# ML estimates for known or invented materials

crystal & functional & remark & ideal work of separation (W_sep) [J/m^2] \\
\hline
Fm-3m CsF(110) on I4/mmm KrF2(112) & ML-r2SCAN+rVV10 & this method failed a lab check & 0.25 \\
NdSe(100)/Co2FeAl(111) interface & ML-r2SCAN+rVV10 & this method failed a lab check & 2.23 \\
RuAl(110)/rhombohedral Al2O3(0001) interface & ML-r2SCAN+rVV10 & this method failed a lab check & 1.50 \\
Pnma Sr3GeO(100) on Pnnm FeP2(001) & ML-r2SCAN+rVV10 & this method failed a lab check & 1.69 \\
LiC(112)/Bi2O2Se(103) interface, fit 3 & ML-r2SCAN+rVV10 & this method failed a lab check & 0.78 \\
C2/m Ga2O3(100) on Fm-3m BaTe(100) & ML-r2SCAN+rVV10 & this method failed a lab check & 0.52 \\
I-43d Sc4C3(110) on P21/c TaON(100) & ML-r2SCAN+rVV10 & this method failed a lab check & 2.54 \\
Pt(110)/SrAs(10-10) interface & ML-r2SCAN+rVV10 & this method failed a lab check & 2.99 \\
ZrGeTe4(010)/Fe3Si(110) interface & ML-r2SCAN+rVV10 & this method failed a lab check & 1.28 \\
TiO2(112) [I41/amd]/V2B3(010) interface & ML-r2SCAN+rVV10 & this method failed a lab check & 2.71 \\
AlB2-type YSi2(10-10)/InP(100) interface & ML-r2SCAN+rVV10 & this method failed a lab check & 1.66 \\
FeF2(101)/cubic CsPbBr3(110) interface & ML-r2SCAN+rVV10 & this method failed a lab check & 0.65 \\
Zr5Te4(110)/Cu2CdSiS4(010) interface & ML-r2SCAN+rVV10 & this method failed a lab check & 0.58 \\
CdCN2(01-12)/hexagonal MoTe2(0001) interface & ML-r2SCAN+rVV10 & this method failed a lab check & 0.38 \\
Pmn21 Ag3PSe4(110) on Pna21 MgSiN2(100) & ML-r2SCAN+rVV10 & this method failed a lab check & 0.82 \\
P213 PtAl(111) on Pnma LaScO3(111) & ML-r2SCAN+rVV10 & this method failed a lab check & 2.16 \\
Li(110)/RbYS2(10-14) interface & ML-r2SCAN+rVV10 & this method failed a lab check & 0.59 \\
HfSe3(101)/hexagonal CdSe(11-20) interface & ML-r2SCAN+rVV10 & this method failed a lab check & 0.27 \\
Ru(0001)/Cu3NbS4(110) interface & ML-r2SCAN+rVV10 & this method failed a lab check & 2.04 \\
Ga(111)/InP(100) interface & ML-r2SCAN+rVV10 & this method failed a lab check & 1.72 \\
P-3m1 Sc2C(01-11) on Fm-3m BaTe(100) & ML-r2SCAN+rVV10 & this method failed a lab check & 0.71 \\
ZnIn2Se4(100)/orthorhombic CsPbBr3(010) interface & ML-r2SCAN+rVV10 & this method failed a lab check & 0.32 \\
V3Sn(100)/Ca2Si(001) interface & ML-r2SCAN+rVV10 & this method failed a lab check & 2.00 \\
MoSe2(0001)/DyCl3(001) interface & ML-r2SCAN+rVV10 & this method failed a lab check & 0.21 \\
Ta4AlC3(0001)/SnO2(110) interface & ML-r2SCAN+rVV10 & this method failed a lab check & 3.17 \\
Sn(110)/K2HgO2(101) interface, fit 4 & ML-r2SCAN+rVV10 & this method failed a lab check & 0.52 \\
SrTiN2(001)/Ba3In2O6(001) interface & ML-r2SCAN+rVV10 & this method failed a lab check & 1.21 \\
Li2S(110)/TmN(100) interface & ML-r2SCAN+rVV10 & this method failed a lab check & 0.66 \\
Th(111)/CuScO2(10-10) interface & ML-r2SCAN+rVV10 & this method failed a lab check & 2.03 \\
ScAl3(111)/Ca2Nb2O7(110) interface & ML-r2SCAN+rVV10 & this method failed a lab check & 0.87 \\
BaNiO3(11-20)/MgO(100) interface & ML-r2SCAN+rVV10 & this method failed a lab check & 0.82 \\
I4/mmm SrGa4(103) on C2/m In2Si2O7(110) & ML-r2SCAN+rVV10 & this method failed a lab check & 1.25 \\